Machine-learning estimates, not calculations

* A-lanthana, Cr-K pair (Cr_i–K_i): ML-estimated HSE06 (remark: shallow levels aren't counted) (4+/3+) defect level above the top of the valence band 1.77 eV
* ZnTe (zinc telluride), H_i migration, q=+1: estimated r2SCAN migration barrier 0.51 eV
* AlN (aluminum nitride), Si-Cr pair (Si_N–Cr_i): ML-HSE06 Eb for neutral defects (positive = bound) 2.9 eV
* 4H-silicon carbide, Cu-F pair (Cu_Si–F_Si): ML-HSE06 Eb for Cu_Si⁻ + F_Si²⁺ -> (Cu_Si–F_Si)⁺ (positive = bound) 2.23 eV
* α-quartz germania, S-Te pair (S_O–Te_O): ML-HSE06 Eb for n-type limit, EF = Ec (positive = bound) 0.44 eV
* InP (F-43m), Re migration by the interstitial mechanism, zinc-blende, charge +1: estimated r2SCAN migration barrier 1.13 eV
* β-silicon nitride, C-Ga pair (C_Si–Ga_Si): surrogate HSE06 (remark: shallow levels aren't counted) (0/-) defect level above the top of the valence band 1.24 eV
* GaAs (gallium arsenide), Ga-C pair (Ga_As–C_i): ML-HSE06 Eb for Ga_As⁰ + C_i⁺ -> (Ga_As–C_i)⁺ (positive = bound) 1.74 eV
* α-aluminum oxide, Fe-Fe pair (Fe_Al–Fe_Al): surrogate HSE06 Eb for Fe_Al⁻ + Fe_Al⁻ -> (Fe_Al–Fe_Al)²⁻ (positive = bound) -0.13 eV
* rutile SnO2 (P42/mnm), C on Sn's site next to Y on Sn's site: ML-HSE06 Eb for C_Sn⁰ + Y_Sn⁻ -> (C_Sn–Y_Sn)⁻ (positive = bound) 0.79 eV
* Si (silicon), P-Fe pair (P_Si–Fe_i): estimated HSE06 (remark: shallow levels aren't counted) (2+/+) defect level above the top of the valence band 0.28 eV
* InGaZnO4 (P2/m), Zr on In's site next to interstitial H, an ordered alloy: estimated HSE06 Eb for neutral defects (positive = bound) -0.15 eV